Output of a DFT surrogate for real and hypothetical materials.

Calculations on Sr3BiV3O12 [I-4m2] with ML-r2SCAN meta-GGA yield an electron effective mass m* of 2.77 m₀. Calculations on KLi(SO4)2 [C2221] with ML-r2SCAN meta-GGA yield an electron effective mass m* of 9.2 m₀. Calculations on LaHf2F11 [Ibam] with ML-r2SCAN meta-GGA yield an electron effective mass m* of 8.5 m₀. With ML-r2SCAN+rVV10, we obtain for ScBi3Se6 [P2_1/m] an electron effective mass m* of 0.62 m₀. With ML-r2SCAN meta-GGA, we obtain for Th2TiTe3Se3O21 [P21/c] an electron effective mass m* of 6.5 m₀. Calculations on CuZr2N3 [P-6m2] with ML-r2SCAN meta-GGA yield an electron effective mass m* of 0.70 m₀. With ML-r2SCAN meta-GGA, we obtain for KCd(CO3)F [Pc] an electron effective mass m* of 0.59 m₀. Calculations on Rb3Ca2SrF9 [P-3m1] with ML-r2SCAN meta-GGA yield an electron effective mass m* of 0.53 m₀. With ML-r2SCAN+U, we obtain for Lu5O4(BO3)2 [P2_12_12] an electron effective mass m* of 0.98 m₀. With ML-r2SCAN+U, we obtain for Al2CoF9 [P-3m1] an electron effective mass m* of 17.8 m₀. With ML-r2SCAN+rVV10, we obtain for Zn15Cd7Sn2I36Cl6 [P1] an electron effective mass m* of 0.78 m₀. Calculations on Rb3Tl3PbO8 [P-3c1] with ML-r2SCAN meta-GGA yield an electron effective mass m* of 0.32 m₀. Calculations on Cs2KSn2Cl7 [I4/mmm] with ML-r2SCAN+rVV10 yield an electron effective mass m* of 0.34 m₀. With ML-r2SCAN+rVV10, we obtain for Sr2CaBi2 [P-3m1] an electron effective mass m* of 0.32 m₀. With ML-r2SCAN+rVV10, we obtain for Sb2Te2S [R-3m] an electron effective mass m* of 0.129 m₀. With ML-r2SCAN meta-GGA, we obtain for Lu2SiGeO7 [P-1] an electron effective mass m* of 0.46 m₀. Calculations on Fr2PtCl6 [Fm-3m] with ML-r2SCAN+rVV10 yield an electron effective mass m* of 1.01 m₀. Calculations on FrSr2Ta3O10 [P4/mmm] with ML-r2SCAN meta-GGA yield an electron effective mass m* of 0.45 m₀. Calculations on AcI2F [R3m] with ML-r2SCAN+rVV10 yield an electron effective mass m* of 0.66 m₀. Calculations on NaVO2F2 [P2_1] with ML-r2SCAN meta-GGA yield an electron effective mass m* of 3.0 m₀. With ML-r2SCAN+rVV10, we obtain for LaH19C17Se2O10 [P-1] an electron effective mass m* of 7.4 m₀. Calculations on Na14Cd3Sb4O20 [Imm2] with ML-r2SCAN meta-GGA yield an electron effective mass m* of 0.38 m₀. Calculations on RbK2TlBr4 [Fdd2] with ML-r2SCAN+rVV10 yield an electron effective mass m* of 0.86 m₀. Calculations on AlPo [P6_3/mmc] with ML-r2SCAN+rVV10 yield an electron effective mass m* of 0.34 m₀. With ML-r2SCAN+rVV10, we obtain for C8H9BF5NS [P-1] an electron effective mass m* of 5.0 m₀. Calculations on C6H9NO3 [I-42m] with ML-r2SCAN+rVV10 yield an electron effective mass m* of 4.8 m₀. Calculations on Nb7SbSi8O32 [I-42m] with ML-r2SCAN meta-GGA yield an electron effective mass m* of 8.1 m₀. With ML-r2SCAN+rVV10, we obtain for In6Ga2As7PS32 [P-4] an electron effective mass m* of 1.60 m₀. With ML-r2SCAN+rVV10, we obtain for K2GdBr5 [Pnma] an electron effective mass m* of 30 m₀. Calculations on Sr2SnSe2O2 [P2_1/m] with ML-r2SCAN+rVV10 yield an electron effective mass m* of 0.37 m₀. With ML-r2SCAN meta-GGA, we obtain for Ti3Ni4Sb4 [I-42m] an electron effective mass m* of 1.18 m₀. With ML-r2SCAN+rVV10, we obtain for RaAl2Te4 [I422] an electron effective mass m* of 0.33 m₀.